We used a machine-learned model to estimate what the named method would give for every value below; these are not calculations or measurements. Some random noise has been added.

The pair binding energy (positive if bound) for neutral defects obtained with estimated HSE06 hybrid DFT for the boron-tantalum pair (B$_{Si}$–Ta$_{Si}$) in 3C-SiC is 2.02 eV.
For a system consisting of interstitial hydrogen in the interfacial region of ScSi/Ge(110) (remark: an idealized interface), the estimated r2SCAN meta-GGA segregation energy (minimum dopant energy over interface sites minus its energy within the semiconductor) is -2.05 eV.
Within estimated r2SCAN+rVV10, the relaxed separation work (lower of the values for leaving the impurity on the film or on the substrate) for the TiN(001)/TiB(210) (FeB structure) interface after the addition of 1.0e15 boron atoms per square centimetre (remark: this method has passed no lab check, and failed one on pairs that react) comes to 1.9 J/m².
The segregation energy (energy change on moving the dopant from inside the semiconductor to its most stable interface site) that estimated r2SCAN meta-GGA assigns to an interface between Al and Ge(111) containing scandium at an interstitial site (remark: an idealized interface) is -1.55 eV.
As for one magnesium atom in place of a host Si atom at the SiGe(110) face beneath a layer of V<sub>3</sub>Si (remark: an idealized interface), the interfacial dopant segregation energy with estimated r2SCAN meta-GGA comes out at -1.1 eV.
Entry for Cr(110)/Ta-terminated TaN(0001) (tungsten carbide structure) with phosphorus at a dose of 2.7e14 cm^-2 between film and substrate (remark: this method has passed no lab check, and failed one on pairs that react): estimated r2SCAN+rVV10 relaxed work of separation = 4.3 J/m².
The value we adopt for the estimated r2SCAN+rVV10 work of separation of Pt-terminated PtCoO<sub>2</sub>(0001) (delafossite structure) covered first with carbon at an areal density of 4.2 nm^-2 and then with Ni(111) (remark: this method has passed no lab check, and failed one on pairs that react) is 5.18 J/m².
Estimated r2SCAN meta-GGA predicts the interfacial work of separation (both surfaces relaxed, impurity retained by the one that binds it more strongly) for a layer of Al(111) on a substrate of LiF(001) (rock salt structure) with 3.5 sulfur atoms per square nanometre sandwiched between them (remark: not checked against measurements) to be about 0.1 J/m².
If estimated r2SCAN meta-GGA is used for an interface between PdAs<sub>2</sub> (relaxed from COD 9012346) and Si(100) containing the magnesium-on-Si substitution (remark: an idealized interface), the resulting interface segregation energy is -2.7 eV.
